Estimates, from a fitted model

ML-estimated longitudinal velocity [mm/μs]:
Al₁₅Ge₂₆: 4.87
Ni4Sb3.1Sn8.9: 4.10
LuPt₀.₉₇Co₀.₀₃Sb: 4.10
Ba₂CdSb₂: 3.23
Na₂Mg₃SnP₄: 5.3
GdCoP: 5.01
Sr₀.₉₈Ce₀.₀₂F₂: 5.2
Ge₂CSe: 3.80